Compound & Symmetry & Theory & Remark & Result \\
\hline
Al0.7Te0.3Ox glass & - & ML-DFT (r2SCAN) & a learned potential made the glass & dielectric constant κ (static) 11.1 \\
NbCrN on α-Ga2O3(0001) & - & ML-r2SCAN with HSE06 band edges & this method failed a lab check & barrier height Φ_Bn 0.49 eV \\
monolayer ZrS2 on Y(0001) & - & ML-r2SCAN+rVV10 & - & ideal work of separation (unrelaxed) 3.01 J/m^2 \\
tetragonal Al16BiAs15 & P-4m2 & ML-DFT (r2SCAN) & - & ε_elec from r2SCAN 8.5 \\
trigonal NaRh2Ir3Sb4Te2Se6 & P3 & ML-r2SCAN+rVV10 & - & modulus of rigidity 66 GPa \\
Al0.45Mg0.43La0.12Ox glass & - & an ML model of a learned potential & - & mass per unit volume 3.50 g/cm^3 \\
cubic TiPdCuIn(110) slab & F-43m & ML-DFT (r2SCAN) & - & surface energy 1.54 J/m^2 \\
Ba2LaNbO6 & P21/c & ML-DFT (r2SCAN) & - & ε_elec from r2SCAN 4.50 \\
crystalline WVN2/Al2O3 stack & - & ML-DFT (r2SCAN) & a learned potential made the glass & work of separation W_sep without relaxation 1.60 J/m^2 \\
Zr2Ag on Si(111), with segregated Au & - & ML-r2SCAN with HSE06 band edges & this method failed a lab check & barrier height Φ_Bn 0.34 eV \\
trigonal Zr9O2P4(01-13) slab & P-3c1 & ML-DFT (r2SCAN) & - & electron work function 3.40 eV \\
Ga0.5625In0.4375P/Ge heterostructure on Si(110) & - & ML-HSE06+SOC & this method failed a lab check & valence band discontinuity ΔE_v (positive if higher in In0.4375Ga0.5625P) -1.03 eV \\